# Neural-network predictions for known or invented materials (not calculations)

## La3Hf6Mn10Os2 intermetallic (space group P1)
ML-r2SCAN meta-GGA results
formation energy from the elements: -0.09 eV atom⁻¹

## P63/mmc Ru(0001) on I4/mmm K2MgH4(001), fit 2
ML-r²SCAN+rVV10 results
remark: this method failed a lab check
interfacial work of separation: 0.82 J m-2

## KMgH3(100)/Si(110) stack, fit 3
ML-r²SCAN+rVV10 results
remark: this method failed a lab check
interfacial work of separation: 1.03 J m-2

## Zn16IrSi15O48 (space group P1), absolute temperature 300 K
ML-r²SCAN+rVV10 results
lattice thermal conductivity κ_pure of isotopically pure material: 4.2 W/m-K

## Pd4Ga3Ge (palladium gallium germanide) (space group Pm)
ML-r2SCAN meta-GGA results
shear modulus: 48.8 GPa

## Na2SnSe3 (sodium tin selenide) (space group Cc), interstitial H
ML-HSE06 hybrid DFT results
remark: further charges may be stable
(+1/0) donor level above the valence band: 1.59 eV

## LaSi on top of GaN(10-10)
ML-r²SCAN with HSE06 band edges results
remark: this method failed a lab check
electron barrier height: 0.92 eV

## interface of NaNbO3 with KTaxNb1−xO3 (x = 0.25), strained to NdGaO3 (001)
an ML model of a dielectric-dependent hybrid + spin-orbit coupling results
remark: this method failed a lab check
conduction-band edge of KTa0.25Nb0.75O3 above that of NaNbO3: -0.32 eV